Estimates, from a fitted model

ML-estimated E_g [eV]:
Cr₂ZnLaSbO₄: 0.72
Rb₀.₇K₁.₃PtS₂: 1.88
AgTaCsTe₃: 0.60
CuNa₂P₂H₂O₆: 3.00
La2MnNiS6: 0.79
AgAlP₂S₆: 2.83
Cd₂AsN₃: 1.82
Fe₂HfSe₅: 0.49
PrLiSe₂O₈: 4.74
EuTe₃S₄ (#223): 0.93
InCuSe₀.₁₄S₁.₈₆: 1.42
MgW₀.₇Mo₀.₃O₄: 3.65
Ni0.02Co0.98Eu2O4 (Fd-3m): 2.68
Bi₂SeS₂: 0.56
Ga₀.₄₁In₀.₅₉As₀.₁₁₃Sb₀.₈₈₇: 0.32
Ti₀.₉₂Ge₀.₀₈O₂: 3.25
Pb0.06Cd0.94I2: 3.21
Ga0.95In0.05Br3: 4.08
Pr₃LaK₃S₁₄: 2.34
arsenic pentaselenide: 1.80
ordered CdGeSb₁.₅P₀.₅: 0.50
Ba₃Bi₆Pb₀.₉₂Cr₀.₀₈Se₁₃: 0.52
P1.98As0.02Se5: 2.12
CsMnP₀.₉₆As₀.₀₄: 1.09